The following values are all machine-learning estimates of the named functional's results, rather than calculations or measurements. Some random noise has been added.

Q: What is the ML-predicted r2SCAN segregation energy (energy change on moving the dopant from inside the semiconductor to its most stable interface site) for amorphous Ta0.6Si0.4O2.3 on Si(001) with an extra F atom between lattice sites at the interface (remark: an idealized interface; a learned potential made the glass)? A: -1.37 eV.
For a system consisting of an overlayer of Mo(110) on CrB-type NbB(111) with 3/4 ML of Si at the buried interface (remark: this method has passed no lab check, and failed one on pairs that react), the ML-predicted r2SCAN+rVV10 separation energy per unit area (after relaxation, impurity kept on the side that minimizes the energy) is about 3.9 J/m².
The ML-predicted r2SCAN+rVV10 number for the interfacial work of separation (both surfaces relaxed, impurity retained by the one that binds it more strongly) of CuPd(110) on PdCoO2(01-12) (delafossite structure) with 0.62 ML of H where the two meet (remark: this method has passed no lab check, and failed one on pairs that react) is 1.37 J/m2.
Going by ML-predicted HSE06, the incremental binding energy (separate cluster and interstitial minus the combined complex, all neutral) for a vacant site bordered by one B in substitutional positions in Si (Fd-3m) with the Zr_i defect attached should be 4.22 eV.
Modelling In(101) deposited over 6.0 H atoms per square nanometre on ZnO(11-20) (wurtzite structure) (remark: not checked against measurements) with ML-predicted r2SCAN, one finds that the relaxed separation work (lower of the values for leaving the impurity on the film or on the substrate) is 0.5 J/m2.
With the ML-predicted r2SCAN functional, the segregation energy (best interface site versus semiconductor bulk, negative values favour pile-up) for the Gd/SiGe(001) heterointerface hosting Bi at a site normally held by Si (remark: an idealized interface) works out to -2.3 eV.
The ML-predicted HSE06 data give the complex binding energy (sum of the two neutral formation energies minus that of the neutral pair) for Cu2O (Pn-3m) containing Mo at an interstitial site and an extra B atom between lattice sites as nearest neighbours as 2.4 eV.
We report the ML-predicted HSE06 binding energy (neutral pair relative to its separate neutral parts, positive if bound) for Pt at an interstitial site directly beside Se at a site normally held by Si in SiGe, ordered as zinc blende (the real alloy is random) as about 0.9 eV.
Evaluating the pair binding energy for anatase TiO2 in which a vacant O site has captured an extra Mo atom between lattice sites (remark: all defects neutral) with ML-predicted HSE06 gives about 0.86 eV.
As for the 1NN complex of the Sr-on-Ca substitution with the Zn interstitial in CaF2 (remark: all defects neutral), the pair binding energy with ML-predicted HSE06 comes out at 0.9 eV.
Evaluating the total binding energy (energy released on assembling the neutral cluster from isolated neutral defects) for a single Be2SbV defect in germanium with ML-predicted HSE06 gives about 2.9 eV.
Q: What is the ML-predicted HSE06 neutral-state binding energy for the Cl interstitial next to one Mn atom in an interstitial position in Si? A: 0.3 eV.
Note that the ML-predicted r2SCAN relaxed work of separation for a film of CuAu(101) on TiSi2(010) (C49 structure) with S at a coverage of 2/3 ML at the interface (remark: not checked against measurements) is 0.5 J/m².
Result for the Te_Si substitutional defect at the interface of ZrW2 on Si(001) (remark: an idealized interface), ML-predicted r2SCAN level, segregation energy (minimum dopant energy over interface sites minus its energy within the semiconductor): -1.8 eV.
The ML-predicted r2SCAN functional places the work of separation (relaxed, with the impurity staying on whichever surface gives the lower energy) for IrO2(100) (rutile structure) coated with TiAl(101), with F at a dose of 9.9e14 cm^-2 at the boundary (remark: not checked against measurements) at 3.42 J/m2.
If ML-predicted HSE06 is used for a defect pair in ZnSe with the C_Se substitutional defect next to a single Cr interstitial (remark: all defects neutral), the resulting pairwise binding energy is about 4.0 eV.
